ML estimates (not calculations):

With ML-r2SCAN+rVV10 with HSE06 band edges, we obtain for a film of hexagonal PtSn(101̄0) on hexagonal Mg₃BN₃(101̄0) (remark: this method failed a lab check) an electron barrier of 1.0 eV.
With ML-DD-RSH-CAM with spin-orbit coupling, we obtain for Ra₆Sc₂As₄O₁₅ in Cc, No. 9 a predicted band gap of 5.3 eV.
With ML-r2SCAN+rVV10, we obtain for Cs2CaEuSb2 in P-4m2 a mean electron mass of 0.5 m_e.
Calculations on Si0.375Ge0.625/Al0.9375Ga0.0625Sb on GaAs(001) with ML-HSE06+SOC (remark: this method failed a lab check) yield an electron barrier from the first layer into the second of 0.0 eV.
With ML-DFT-HSE06, we obtain for a (100) slab of KLuMo₂O₈ in Pbcn, No. 60 (from the bulk band edges) an ionization energy of 7.4 eV.
Calculations on a neutral N vacancy (V_{N}) in LiTi₄N₅ in I4/m, No. 87 (N-rich limit) with ML-DFT-r2SCAN yield a defect formation energy of 2.9 eV.
With ML-HSE06 on a learned potential's paths, we obtain for Cr vacancy migration in Ba₂CrNpO₆ in Fm3̄m, No. 225 (ion charge: 2, path: the easiest) a migration barrier of 3.7 eV.
With ML-DFT-r2SCAN, we obtain for Sr₁₅Zn₃Ga₄Ag₁₀ in I4/mmm, No. 139 a phonon-limited resistivity at 300 K of 65 μΩ cm.
With ML-DFT-r2SCAN, we obtain for Ga in Pd at 600 K a free energy of segregation to grain boundaries of -0.3 eV.
Calculations on AgPTeSe₃ in P1̄, No. 2 (temp. 300 K) with ML-DFT-r2SCAN yield an isotopically pure lattice thermal conductivity of 0.5 W/(m K).
Calculations on TaVB in P4₂/mnm, No. 136 with ML-r2SCAN, quasi-harmonic to first order yield a mean linear thermal expansion at 300 K by r2SCAN of 5 10⁻⁶/K.
With ML-r2SCAN+rVV10 with HSE06 band edges, we obtain for a film of bcc Nb(110) on hexagonal CuScO₂(101̄0) (remark: this method failed a lab check) an electron barrier of 1.5 eV.
Calculations on a-Fe₈₁Ge₅B₁₄ with ML-DFT-r2SCAN (remark: a learned potential made the glass) yield a density of 7.5 g/cm³.
Calculations on a-Ni₆₆Y₂₀B₁₄ with ML-DFT-r2SCAN (remark: a learned potential made the glass) yield a formation energy of -0.3 eV/atom.
Calculations on BaYS₂F in P4/nmm, No. 129 with ML-DFT-r2SCAN (remark: without LO-TO splitting) yield a top optical phonon of 403 cm-1.
Calculations on Ca₇Be₁₆N₁₅ in C2/m, No. 12 with ML-DFT-r2SCAN yield an energy of formation of -1.2 eV/atom.
Calculations on In11Mo12SbO48 in C2/m with ML-r2SCAN+U+rVV10 yield a mean electron mass of 3 m_e.
With ML-DFT-r2SCAN, we obtain for a (130) slab of CsAsIF₃ in C2/m, No. 12 an ionization energy of 6.1 eV.
With ML-r2SCAN+rVV10, we obtain for tetragonal YSi₂(103) on a CoAs(110) [F4̄3m] substrate (remark: this method failed a lab check) a work of separation of 1.8 J/m².
With ML-r2SCAN+rVV10, we obtain for non-crystalline Ge₃₃As₂₆Se₄₁ (remark: a learned potential made the glass) a Young's modulus of 27 GPa.
With ML-r2SCAN+U, we obtain for SiScSbO6 in P42nm a predicted band gap of 3.4 eV.
Calculations on F vacancy migration in FAuAl in P6₃/mmc, No. 194 (path: the easiest) with ML-r2SCAN+rVV10 on a learned potential's paths yield a migration barrier of 1.5 eV.
With ML-DFT-r2SCAN, we obtain for β-Ga₂O₃(100) covered by PdIn an interface energy of 1.2 J/m².
Calculations on Rh₅Zr₃ in Cmmm, No. 65 with ML-DFT-r2SCAN yield a predicted band gap of 0.0 eV.